Estimates for ideal, clean interfaces

Formula & Functional & Remark & Result \\
\hline
CuZn(110) on Li2CO3(001) (zabuyelite structure) & ML-r2SCAN+rVV10 & this method failed a lab check: a work of adhesion's change between two substrates & ideal work of separation (W_sep) 0.4 J/m² \\
Pnma PdSi(101) on C2/m Ni3Sn4(100) & ML-r2SCAN+rVV10 & - & separation work 2.8 J/m² \\
CuInTe2(001) (I-42d) covered by SrHCl(001) (P4/nmm) & ML-r2SCAN+rVV10 & - & separation work 0.2 J/m² \\
P63/mmc V2GaC(0001) on P3121 AlPO4(0001) & ML-r2SCAN+rVV10 & this method failed a lab check: work of separation & separation work 2.4 J/m² \\
Rb2Se3(010) (Cmc21) covered by TiO2(112) (I41/amd) & ML-r2SCAN+rVV10 & - & separation work 0.5 J/m² \\
BaTiO3(110) (P4mm) covered by CaAg(001) (Cmcm) & ML-r2SCAN+rVV10 & this method failed a lab check: work of separation & separation work 1.6 J/m² \\
Tm(0001) (P63/mmc) covered by Ti5Al2C3(0001) (R-3m) & ML-r2SCAN+rVV10 & - & separation work 3.2 J/m² \\
AgScO2(01-12) (R-3m) covered by HoMg(110) (Pm-3m) & ML-r2SCAN+rVV10 & this method failed a lab check: work of separation & separation work 2.9 J/m² \\
Rh(001) on YF3(111) (β-YF3 structure) & ML-r2SCAN+rVV10 & this method failed a lab check: a work of adhesion's change between two substrates & ideal work of separation (W_sep) 0.7 J/m² \\
P63/mmc Ru(0001) on Pnma NiSi(001) & ML-r2SCAN+rVV10 & - & separation work 4.2 J/m² \\
Fd-3m LiZn(111) on Pm-3m YZn(111) & ML-r2SCAN+rVV10 & - & separation work 1.8 J/m² \\
Co(110) (Fm-3m) covered by ScGe(010) (Cmcm) & ML-r2SCAN+rVV10 & - & separation work 2.9 J/m² \\
Cu3Au(111) on WSi2(110) (molybdenum disilicide structure) & ML-r2SCAN+rVV10 & this method has passed no lab check, and failed one on pairs that react & ideal work of separation (W_sep) 3.2 J/m² \\
Sm2O2S(01-11) (P-3m1) covered by Nb3B4(001) (Immm) & ML-r2SCAN+rVV10 & this method failed a lab check: work of separation & separation work 2.1 J/m² \\
Na3OCl(100) (Pm-3m) covered by AlSb(110) (F-43m) & ML-r2SCAN+rVV10 & - & separation work 1.3 J/m² \\
PtTe2(0001) (P-3m1) covered by Ti3AlN(100) (Pm-3m) & ML-r2SCAN+rVV10 & - & separation work 1.4 J/m² \\
Pm-3m LiTl(100) on Fm-3m MgO(100) & ML-r2SCAN+rVV10 & this method failed a lab check: work of separation & separation work 0.6 J/m² \\
Pbcn FeAl3Si2(110) on R-3m RbNdSe2(10-14) & ML-r2SCAN+rVV10 & this method failed a lab check: work of separation & separation work 0.9 J/m² \\
I41/amd Sn(110) on Fm-3m Ac(111) & ML-r2SCAN+rVV10 & - & separation work 2 J/m² \\
GeO2(100) (P42/mnm) covered by SiC(100) (F-43m) & ML-r2SCAN+rVV10 & - & separation work 4.1 J/m² \\
SiSe2(010) (Ibam) covered by YB2(11-20) (P6/mmm) & ML-r2SCAN+rVV10 & this method failed a lab check: work of separation & separation work 1 J/m² \\
CoCr2O4(110) (Fd-3m) covered by Ti2C(110) (Fd-3m) & ML-r2SCAN+rVV10 & this method failed a lab check: work of separation & separation work 5 J/m² \\
C2/m Pt3Si(110) on P63/mmc Ti3AlC2(0001) & ML-r2SCAN+rVV10 & - & separation work 5.6 J/m² \\
B6O(01-12) (R-3m) covered by Bi2Ru2O7(100) (Fd-3m) & ML-r2SCAN+rVV10 & this method failed a lab check: work of separation & separation work 3.6 J/m² \\